Surrogate-model predictions

Formula; Method; Remark; Result
cubic ScB12 (111) deposited on fcc Ni (110); ML-predicted r2SCAN+rVV10; -; work of interfacial separation 5.06 J m⁻²
tetragonal Pd4Se (001) deposited on 4H SiC (11-20); ML-predicted r2SCAN+rVV10; this method failed a lab check: work of separation; work of interfacial separation 3.5 J m⁻²
LiTaO3 (11−20)/Cu3Au (111) interface; ML-predicted r2SCAN+rVV10; this method failed a lab check: a work of adhesion's change between two substrates; work of separation (WoS) 0.93 J m⁻²
hexagonal Nb2GaC (0001) deposited on L12 ScRh3 (100); ML-predicted r2SCAN+rVV10; -; work of interfacial separation 6.05 J m⁻²
chalcopyrite CuAlTe2 (001) deposited on hexagonal BN (0001); ML-predicted r2SCAN+rVV10; -; work of interfacial separation 0.22 J m⁻²
VB (101)/Rh (111) interface; ML-predicted r2SCAN+rVV10; this method has passed no lab check, and failed one on pairs that react; work of separation (WoS) 4.78 J m⁻²
rutile RuO2 (110) deposited on pyrite-type PdSb2 (100); ML-predicted r2SCAN+rVV10; -; work of interfacial separation 1.59 J m⁻²
tetragonal FePt (101) deposited on orthorhombic ZrTe5 (010); ML-predicted r2SCAN+rVV10; -; work of interfacial separation 0.95 J m⁻²
P4/nmm NaMgAs(001) on F-43m CdSe(100); ML-predicted r2SCAN+rVV10; -; work of interfacial separation 0.71 J m⁻²
orthorhombic CoGe2 (201) deposited on tetragonal Zr3Te (110); ML-predicted r2SCAN+rVV10; -; work of interfacial separation 4.72 J m⁻²
η′-Cu6Sn5 (001) deposited on orthorhombic Rh2O3 (010); ML-predicted r2SCAN+rVV10; this method failed a lab check: work of separation; work of interfacial separation 2.24 J m⁻²
tetragonal KN3 (112) deposited on tetragonal AgGaSe2 (110); ML-predicted r2SCAN+rVV10; -; work of interfacial separation 0.31 J m⁻²
MoSi2-type TaNi2 (112) deposited on cubic CuI (110); ML-predicted r2SCAN+rVV10; this method failed a lab check: work of separation; work of interfacial separation 1.78 J m⁻²
Fm-3m Cu(111) on P42/mnm MnO2(110); ML-predicted r2SCAN+rVV10; this method failed a lab check: work of separation; work of interfacial separation 1.8 J m⁻²
cubic RhSi (100) deposited on cubic MgS (100); ML-predicted r2SCAN+rVV10; this method failed a lab check: work of separation; work of interfacial separation 0.66 J m⁻²
orthorhombic CoGe2 (110) deposited on tetragonal CuGaSe2 (110); ML-predicted r2SCAN+rVV10; this method failed a lab check: work of separation; work of interfacial separation 1.09 J m⁻²